A machine-learned model estimated all of the following values to approximate the stated functional; they are not calculations or measurements. Some random noise has been added.

The table lists the estimated HSE06 hybrid DFT binding energy for neutral defects (energy released on pairing) for Ni on Si's site next to interstitial Au in zinc-blende SiGe (F-43m, an ordered alloy) as 1.0 eV.
The binding energy (positive if they attract) (between neutral defects) that estimated HSE06 hybrid DFT assigns to the Co-Zr pair ($\mathrm{Co_{i}}$–$\mathrm{Zr_{i}}$) in Si is 1.43 eV.
In the estimated HSE06 hybrid DFT description of the Na(Si)-V(Ge) complex in zincblende SiGe (F-43m, an ordered alloy), the E_bind for neutral pair from neutral constituents (energy released on pairing) is 2.42 eV.
Within the estimated HSE06 hybrid DFT approximation, the E_bind for neutral pair from neutral constituents (energy cost of separating the pair) for Na replacing Si paired with Re replacing Si in zincblende Si₀.₅Ge₀.₅ (F-43m, ordered alloy phase) takes the value 1.3 eV.
Method: estimated HSE06 hybrid DFT; property: association energy (neutral defects, positive means attraction); structure: the copper-magnesium pair (Cuᵢ–Mg_Ge) in α-germanium; value: 1.5 eV.
According to estimated HSE06 hybrid DFT, the association energy for neutral pair from neutral constituents (> 0 is attractive) for a titanium–selenium defect pair (Ti$_\text{i}$–Se$_\text{Si}$) in Si-I equals 0.8 eV.
This section concerns silicon (Si) containing an interstitial cobalt atom attached to the dopant-decorated vacancy BiV, whose interstitial detachment energy (cost of moving the added interstitial far from the cluster, all species neutral) in estimated HSE06 hybrid DFT is 3.2 eV.
If estimated HSE06 hybrid DFT is used for the $\mathrm{Fe_{i}}$–$\mathrm{Zn_{i}}$ complex in diamond-cubic germanium (Fd-3m), the resulting complex binding energy (neutral defects, positive = bound) is 1.0 eV.
Applied to copper at an interstitial site trapped by a monovacancy with three C substituted in its first shell in Ge, estimated HSE06 hybrid DFT gives the attachment energy (one extra neutral interstitial joining a neutral cluster, positive if bound) as about 3.71 eV.
According to estimated HSE06 hybrid DFT, the interstitial trapping energy for a single sulfur interstitial attached to the dopant-decorated vacancy SV in elemental silicon (remark: all defects neutral) equals 5.14 eV.
What does estimated HSE06 hybrid DFT give for the capture energy (drop in energy on adding one neutral interstitial to the neutral cluster) of a vacant site bordered by three Si in substitutional positions in diamond-cubic Ge (Fd-3m) after capturing one chlorine atom in an interstitial position? about 3.29 eV.
